Crystal, Symmetry, Functional, rms electron group velocity at EF [×10⁵ m/s]
Ba3Au8Cu3, "C2/m, #12", ML-r2SCAN+rVV10, 6.15